Mo₂YBa₃O₉ [Cm] was studied in ML-r²SCAN+U, where its average phonon frequency equals 292 1/cm. Within ML-r²SCAN+U, CrVNbBaO₉ [Pnma] is found to have an average phonon frequency of 388 1/cm. Within ML-r²SCAN+U, NiAs₂O₆ [C2/c] is found to have an average phonon frequency of 420 1/cm. Ba2MgTeO6 [Fm-3m] was studied in ML-r²SCAN, where its average phonon frequency equals 323 1/cm. Within ML-r²SCAN+rVV10, zinc-blende aluminum antimonide is found to have an average phonon frequency of 200 1/cm. Co₂V₅CsO₁₅ [Pnc2] was studied in ML-r²SCAN+U, where its average phonon frequency equals 388 1/cm. InO(OH) [Pmn21] was studied in ML-r²SCAN+U, where its average phonon frequency equals 659 1/cm. Within ML-r²SCAN, SmBa₅K₆F₁₈ [P2/m] is found to have an average phonon frequency of 168 1/cm. MgAg₂SiSe₄ [I4̄2m] was studied in ML-r²SCAN, where its average phonon frequency equals 163 1/cm. Within ML-r²SCAN, Ra3CrO6 [Cmc21] is found to have an average phonon frequency of 287 1/cm. Within ML-r²SCAN+rVV10, GeOS [P2₁/c] is found to have an average phonon frequency of 325 1/cm. Within ML-r²SCAN, Ga₄Ir₅Sc [P4/mmm] is found to have an average phonon frequency of 158 1/cm. Within ML-r²SCAN, K2Ge2TaNbO10 [Pna21] is found to have an average phonon frequency of 360 1/cm. LaBaSi3 [I4mm] was studied in ML-r²SCAN, where its average phonon frequency equals 178 1/cm. Within ML-r²SCAN, BaCa(CO3)2 [P321] is found to have an average phonon frequency of 527 1/cm. Within ML-r²SCAN, Co₇Sm₂B₃ [P6/mmm] is found to have an average phonon frequency of 266 1/cm. Within ML-r²SCAN, CdMn₃La₈I₁₂ [P4/mbm] is found to have an average phonon frequency of 88 1/cm. Pt₂La₂Sr₂NaO₁₀ [Cmmm] was studied in ML-r²SCAN, where its average phonon frequency equals 291 1/cm. HgMgO2 [Pna21] was studied in ML-r²SCAN, where its average phonon frequency equals 312 1/cm. Within ML-r²SCAN, ZrSi₂N₄ [Cmce] is found to have an average phonon frequency of 529 1/cm. yttrium antimonide [P6₃mc] was studied in ML-r²SCAN+rVV10, where its average phonon frequency equals 125 1/cm. Within ML-r²SCAN, GaPd2In [Fm-3m] is found to have an average phonon frequency of 112 1/cm. Within ML-r²SCAN, Lu₄Li₃Ra₃ClO₁₀ [P2₁] is found to have an average phonon frequency of 281 1/cm. Within ML-r²SCAN, LiCrV2S4 [P-3m1] is found to have an average phonon frequency of 252 1/cm. Within ML-r²SCAN, Na₂SrBaSe₂F₂ [P4mm] is found to have an average phonon frequency of 155 1/cm. Within ML-r²SCAN+rVV10, BaMnTe₂ [R3̄m] is found to have an average phonon frequency of 92 1/cm. YGeSi [Cmcm] was studied in ML-r²SCAN, where its average phonon frequency equals 178 1/cm. Within ML-r²SCAN, CdCaSiB₂O₇ [P4̄2₁m] is found to have an average phonon frequency of 524 1/cm. Within ML-r²SCAN, BiSF [P6₃/mmc] is found to have an average phonon frequency of 165 1/cm. Li3TaNi2Au3F18 [P-4n2] was studied in ML-r²SCAN+U, where its average phonon frequency equals 273 1/cm. Within ML-r²SCAN, Ga₂Rb₂As₂O₇ [P3̄m1] is found to have an average phonon frequency of 320 1/cm. Within ML-r²SCAN+rVV10, hexagonal gadolinium chloride is found to have an average phonon frequency of 164 1/cm.